Estimates for ideal, clean interfaces

When a hexagonal Co(0001)/cubic LaCd(111) junction is calculated with surrogate r2SCAN+rVV10, the work of separation is 2.75 J/m².
We ran surrogate r2SCAN+rVV10 on a hexagonal Sc₅Si₃(0001)/orthorhombic YCuS₂(001) junction (remark: this method failed a lab check: work of separation) and found that its work of separation is 1.6 J/m².
We ran surrogate r2SCAN+rVV10 on a cubic NbN(100)/tetragonal PtS(001) junction (remark: this method failed a lab check: work of separation) and found that its work of separation is 1.14 J/m².
We ran surrogate r2SCAN+rVV10 on a tetragonal TiSb₂(112)/cubic NiMnSb(111) junction and found that its work of separation is 2.36 J/m².
We ran surrogate r2SCAN+rVV10 on a rhombohedral Sb₂Te₂Se(0001)/trigonal La₂O₂S(0001) junction and found that its work of separation is 0.36 J/m².
When a hexagonal Zn(0001)/monoclinic In₂Ge₂O₇(110) junction is calculated with surrogate r2SCAN+rVV10 (remark: this method failed a lab check: work of separation), the work of separation is 0.92 J/m².
We ran surrogate r2SCAN+rVV10 on a hcp Os(101̄0)/tetragonal CuInSe₂(110) junction (remark: this method failed a lab check: work of separation) and found that its work of separation is 2.19 J/m².
We ran surrogate r2SCAN+rVV10 on P21/c Ba3P14(010) on Fm-3m CaTe(100) and found that its work of separation is 0.29 J/m².
When a hcp Lu(101̄0)/orthorhombic CaAg(001) junction is calculated with surrogate r2SCAN+rVV10, the work of separation is 1.83 J/m².
We ran surrogate r2SCAN+rVV10 on a hexagonal Hf(101̄1)/loellingite FeAs₂(010) junction (remark: this method failed a lab check: work of separation) and found that its work of separation is 3.35 J/m².
When Cmcm NiB(111) on Fm-3m Pd(111) is calculated with surrogate r2SCAN+rVV10, the work of separation is 4.11 J/m².
When a cubic ScSe(100)/C49 ZrSi₂(001) junction is calculated with surrogate r2SCAN+rVV10, the work of separation is 1.74 J/m².
We ran surrogate r2SCAN+rVV10 on P-4m2 HgCdTe2(100) [zincblende (110)] on P2/c InNbO4(110) and found that its work of separation is 0.58 J/m².
We ran surrogate r2SCAN+rVV10 on Pm-3m BaZrO3(110) on Fd-3m Gd2Sn2O7(110) and found that its work of separation is 1.44 J/m².
When a cubic Sr₃SnO(100)/bcc Mo(110) junction is calculated with surrogate r2SCAN+rVV10, the work of separation is 2.11 J/m².
We ran surrogate r2SCAN+rVV10 on Cu3Au(111) on V-ended SrVO3(001) (cubic perovskite structure) (remark: this method has passed no lab check, and failed one on pairs that react) and found that its work of separation is 1.19 J/m².
When a pyrite-type PdSb₂(111)/hexagonal GaS(0001) junction is calculated with surrogate r2SCAN+rVV10 (remark: this method failed a lab check: work of separation), the work of separation is 0.51 J/m².
When a rhombohedral Sr₂NBr(101̄1)/rhombohedral RbYS₂(101̄1) junction is calculated with surrogate r2SCAN+rVV10, the work of separation is 0.75 J/m².
We ran surrogate r2SCAN+rVV10 on P63/mmc Ti2GaN(0001) on Pm-3m LaZn(110) and found that its work of separation is 2.91 J/m².
When a cubic NiAl(110)/rhombohedral Al₄C₃(0001) junction is calculated with surrogate r2SCAN+rVV10 (remark: this method failed a lab check: work of separation), the work of separation is 1.27 J/m².
When Pm-3n Nb3Te(111) on P42/nmc HfO2(101) is calculated with surrogate r2SCAN+rVV10 (remark: this method failed a lab check: work of separation), the work of separation is 1.98 J/m².
When an orthorhombic Pd₂B(101)/rhombohedral Fe₂O₃(011̄2) junction is calculated with surrogate r2SCAN+rVV10 (remark: this method failed a lab check: work of separation), the work of separation is 1.57 J/m².
When a CsCl-type NdCd(110)/stannite Cu₂CdSnTe₄(101) junction is calculated with surrogate r2SCAN+rVV10 (remark: this method failed a lab check: work of separation), the work of separation is 1.7 J/m².
We ran surrogate r2SCAN+rVV10 on a tetragonal RbAgO(110)/rhombohedral KLaS₂(0001) junction and found that its work of separation is 0.4 J/m².
We ran surrogate r2SCAN+rVV10 on a body-centered tetragonal In(101)/cubic BaNbO₃(100) junction and found that its work of separation is 1.07 J/m².
We ran surrogate r2SCAN+rVV10 on an AlB2-type YSi₂(112̄0)/tetragonal CuAlSe₂(101) junction (remark: this method failed a lab check: work of separation) and found that its work of separation is 0.85 J/m².
We ran surrogate r2SCAN+rVV10 on Ima2 Ca2Al2O5(010) on R-3c GaF3(01-12) and found that its work of separation is 1.79 J/m².
When a fcc Rh(111)/NaCl-type NaH(100) junction is calculated with surrogate r2SCAN+rVV10 (remark: this method failed a lab check: work of separation), the work of separation is 1.32 J/m².
We ran surrogate r2SCAN+rVV10 on a tetragonal Si₃Ge(110) [diamond structure (100)]/cubic Xe(111) junction and found that its work of separation is 0.17 J/m².
When a tetragonal ZrSiS(001)/cubic PdCu₃(110) junction is calculated with surrogate r2SCAN+rVV10, the work of separation is 1.67 J/m².
When P63/mmc Sr(10-11) on P63mc GaN(10-10) is calculated with surrogate r2SCAN+rVV10 (remark: this method failed a lab check: work of separation), the work of separation is 1.84 J/m².
When a cuprite Cu₂O(111)/hexagonal AlN(0001)A junction is calculated with surrogate r2SCAN+rVV10, the work of separation is 2.87 J/m².